Surrogate-model predictions

| Compound | Theory | Work of separation [J/m²] |
|---|---|---|
| Pm-3m TbZn(100) on I4/mcm Nb5Si3(100) | ML-predicted r²SCAN+rVV10 | 3.39 |
| Fd-3m SrPd2(100) with an Immm V3B4(001) overlayer | ML-predicted r²SCAN+rVV10 | 3.06 |